Predictions of a model fitted to DFT for possibly hypothetical materials (not simulated directly).

formula, space group, system, method, remark, result
SrAu2Sb2(100) surface, "P2_1/m, monoclinic", -, ML-r2SCAN+rVV10, -, surface energy σ 0.6 J m-2
disodium peroxide (Na2O2), "I4_1/acd, tetragonal", point defect H_i, ML-DD-RSH-CAM, further charges may be stable, (-/0) thermodynamic transition level above the valence band edge 3.6 eV
Sr6Te3PdRhAu2, P21/c, -, ML-DFT (r2SCAN), -, enthalpy of formation -1.2 eV per atom
Ca(111) on PtSi(210) (MnP structure), -, -, ML-r2SCAN+rVV10, this method failed a lab check, work of separation 2.6 J m-2